Surrogate-model predictions

zinc-blende CdTe, Li_Cd substitutional defect in the first coordination shell of a single N interstitial
functional: ML-predicted HSE06
remark: shallow levels aren't counted
-1/-2 thermodynamic level (from VBM): 1.14 eV

wurtzite GaN, Al_Ga-Cu_i pair
functional: ML-HSE06
remark: shallow levels aren't counted
(+1/-1) level measured from the valence band maximum: 3.13 eV

c-Si, S_Si-Na_i pair
functional: surrogate HSE06
remark: shallow levels aren't counted
+2/+1 level, VBM-referenced: 0.09 eV

monoclinic HfO2, B on Hf's site next to N on O's site
functional: ML-predicted HSE06
remark: shallow levels aren't counted
-2/-3 level, VBM-referenced: 5.59 eV

β-Ga2O3 [C2/m], Sc_Ga-Cu_i complex
functional: ML-HSE06
remark: shallow levels aren't counted
thermodynamic charge transition level (+1/-1) from the valence band: 4.06 eV

corundum (Al2O3), nearest-neighbor pair of an extra, interstitial lithium atom and a F_O substitution
functional: surrogate HSE06
remark: shallow levels aren't counted
ε(+2/0) − E_V: 6.6 eV

zinc-blende GaAs, single Ga vacancy with Na substituting for Ga as its nearest neighbour
functional: ML-HSE06
remark: shallow levels aren't counted
transition level above valence band (0/-1): 0.34 eV

bulk 2H-MoS2, sulfur vacancy beside an Y_Mo substitution
functional: estimated HSE06
remark: shallow levels aren't counted
0/-1 level, VBM-referenced: 0.08 eV